Estimates, from a fitted model

Under ambient conditions, Ba4Y11O20F has an ML-estimated energy gap of 5.3 electronvolts.
Per our discussion, Zn0.7Mn0.3O has an ML-estimated thermal expansion coefficient of 9.9 10⁻⁶/K.
The ML-estimated maximum zone-centre phonon frequency of K4NbRe2I5Cl12 is 46 meV (room temperature).
pretty sure the ML-estimated bulk modulus B of Fe85Ge15 (space group Im-3m) is 142 gigapascals
For comparison, La6YMo6AsO25 has an ML-estimated bandgap of 1.02 eV.
The ML-estimated band gap of trigonal Sc2TeO6 (P321) lies near 4.22 eV.
By comparison, the ML-estimated Debye temperature of ZrCuC is 450 K.
LiSrErS3 has an ML-estimated direct band gap of 2.83 electronvolts at room temperature.
Here we consider K3CdH5, which has an ML-estimated bulk modulus of 17.0 GPa.
Li6PS4.2O1.05Cl shows an ML-estimated elastic constant C11 of around 51 GPa.
# ML-estimated forbidden gap of Ba2BiNb0.7P0.3O6: 3.29 electronvolts
K2HgS2(H2O)2 is known to have a room-temperature ML-estimated energy gap of 3.04 eV.